Approximate values from a learned model for materials that may not exist (not simulated directly).

With ML-r²SCAN, we obtain for Li2RhYS4 in P2/m a hole effective mass of 1.2 m_e.
With ML-r²SCAN, we obtain for Ag2CrO4 in Fddd, No. 70 a hole effective mass of 1.9 m_e.